{"compound": "LaMg₁₀Zn₂", "space_group": "#69", "system": "(113) slab", "method": "ML-DFT (r2SCAN)", "electron work function [eV]": 3.67}
{"compound": "AlSrBiF6", "space_group": "P3", "method": "ML-r2SCAN+U+rVV10 and HSE06", "total (electronic + ionic) dielectric constant": 16.4}
{"compound": "Al₂CS", "space_group": "#33", "method": "ML-r2SCAN+rVV10", "estimated E_gap [eV]": 3.12}
{"compound": "Hf₀.₇Al₀.₃O₁.₁₃N₀.₄₈ in contact with SiGe", "method": "ML-r2SCAN with hybrid band edges", "remark": "a learned potential made the glass; this method failed a lab check", "conduction-band offset ΔE_c (barrier for electrons) [eV]": 1.52}
{"compound": "LiPrS₂", "space_group": "#14", "method": "ML-r2SCAN+rVV10", "E_form [eV atom⁻¹]": -2.08}
{"compound": "2L-CoTiS₃", "method": "ML-r2SCAN+rVV10", "remark": "this method failed a lab check", "interfacial work of separation [J/m²]": 0.375}
{"compound": "amorphous La46Hf29Zr25 oxide", "method": "ML-DFT (r2SCAN)", "remark": "a learned potential made the glass", "ε(0)": 23.3}
{"compound": "ScRhAs", "space_group": "P-62m", "method": "ML-DFT (r2SCAN)", "shear modulus [GPa]": 69}
{"compound": "Ba₂Cu(AsO₄)₂", "space_group": "#12", "method": "ML-r2SCAN, with HSE06's ε∞", "total (electronic + ionic) dielectric constant": 7.2}
{"compound": "Aem2 Ta3S2(010) on I4/mcm Cr5B3(001)", "method": "ML-r2SCAN+rVV10", "remark": "this method failed a lab check", "separation work [J/m²]": 2.58}
{"compound": "Sc₂HfPt₉", "space_group": "#123", "system": "(100) slab", "method": "ML-DFT (r2SCAN)", "electron work function [eV]": 4.71}
{"compound": "Y₂BaAl₃Se₆", "space_group": "#12", "method": "ML-r2SCAN+rVV10", "remark": "without LO-TO splitting", "highest Γ-point phonon frequency [cm^-1]": 374}